Machine-learning estimates, not calculations

crystal & theory & remark & interface separation energy [J m⁻²] \\
\hline
orthorhombic ScGe(001)/hexagonal ZrTe(10$\bar{1}$0) & ML-r²SCAN+rVV10 & - & 0.88 \\
cubic Au(110)/hexagonal Sr(0001) & ML-r²SCAN+rVV10 & - & 2.63 \\
orthorhombic Cr$_{3}$C(001)/cubic CeO$_{2}$(111) & ML-r²SCAN+rVV10 & this method failed a lab check: work of separation & 3.04 \\
hexagonal Hf$_{5}$Ge$_{3}$(10$\bar{1}$0)/cubic LiBr(110) & ML-r²SCAN+rVV10 & this method failed a lab check: work of separation & 0.93 \\
orthorhombic Mg$_{2}$PN$_{3}$(100)/orthorhombic ZnAs(001) & ML-r²SCAN+rVV10 & - & 0.85 \\
hexagonal Hf$_{2}$S(0001)/orthorhombic FeAs$_{2}$(010) & ML-r²SCAN+rVV10 & this method failed a lab check: work of separation & 3.31 \\
tetragonal TiAl$_{3}$(101)/tetragonal Nb$_{3}$Si$_{2}$(100) & ML-r²SCAN+rVV10 & - & 3.84 \\
trigonal Sc$_{2}$C(01$\bar{1}$1)/rhombohedral TlErS$_{2}$(0001) & ML-r²SCAN+rVV10 & this method failed a lab check: work of separation & 1.01 \\
hexagonal Sr(10$\bar{1}$0)/tetragonal MoSi$_{2}$(101) & ML-r²SCAN+rVV10 & - & 2.1 \\
orthorhombic Y$_{3}$Ge$_{4}$(001)/cubic Ta(110) & ML-r²SCAN+rVV10 & - & 3.27 \\
Pnma TiSi(110) on I4/mmm ZrAl3(001) & ML-r²SCAN+rVV10 & - & 2.42 \\
Cmcm Fe3Al2Si4(021) on P63/mmc Ti(10-10) & ML-r²SCAN+rVV10 & - & 4.57 \\
cubic HfC(100)/cubic PbTe(100) & ML-r²SCAN+rVV10 & this method failed a lab check: work of separation & 0.78 \\
tetragonal Ta$_{2}$Ni(211)/cubic LaMg(100) & ML-r²SCAN+rVV10 & - & 2.7 \\
P-6m2 WC(11-20) on Pm-3m BaNbO3(110) & ML-r²SCAN+rVV10 & - & 1.9 \\
monoclinic Ir$_{4}$Si$_{5}$(001)/cubic Ta(111) & ML-r²SCAN+rVV10 & - & 4.59 \\
cubic ZrRh$_{3}$(110)/orthorhombic SrTa$_{2}$O$_{6}$(100) & ML-r²SCAN+rVV10 & this method failed a lab check: work of separation & 1.98 \\
Fm-3m ThGe(100) on Im-3m W(110) & ML-r²SCAN+rVV10 & - & 3.38 \\
TiSi$_{2}$(001) [Fddd]/rhombohedral KNO$_{3}$(11$\bar{2}$0) & ML-r²SCAN+rVV10 & this method failed a lab check: work of separation & 1.32 \\
cubic TaIr$_{3}$(111)/orthorhombic BeSiN$_{2}$(100) & ML-r²SCAN+rVV10 & this method failed a lab check: work of separation & 3.82 \\
rhombohedral Bi(0001)/cubic KZnF$_{3}$(100) & ML-r²SCAN+rVV10 & this method failed a lab check: work of separation & 0.4 \\
tetragonal TiAl(001)/hexagonal YSi$_{2}$(11$\bar{2}$0) & ML-r²SCAN+rVV10 & - & 3.27 \\
Im-3m K(110) on I-42d CuBS2(101) & ML-r²SCAN+rVV10 & this method failed a lab check: work of separation & 0.93 \\
I4/mmm TaNi2(001) on I41md NbAs(101) & ML-r²SCAN+rVV10 & - & 3.61 \\